A fitted model's guesses for materials that may not exist (not calculations)

formula	space group	case	method	remark	result
Sb2S6O21	No. 2	N replacing O	ML-r²SCAN+rVV10 with HSE06 band edges	further charges may be stable	acceptor level (0/−) above Ev 1.54 eV
amorphous Al52La35Ta13 oxide	-	-	ML-HSE06 hybrid DFT	a learned potential made the glass	predicted electronic gap counting tail states 5.31 eV
SmHgAsSe	P4/nmm	neutral Se vacancy, Se-rich	ML-r2SCAN meta-GGA	-	formation energy 2.65 eV
In0.4375Al0.3125Ga0.25As/In0.5Al0.5As0.25P0.75 heterostructure, pseudomorphic on InP(001)	-	-	ML-HSE06 + spin-orbit coupling	this method failed a lab check	conduction band offset Ec(In0.5Al0.5As0.25P0.75) − Ec(In0.4375Al0.3125Ga0.25As) 0.39 eV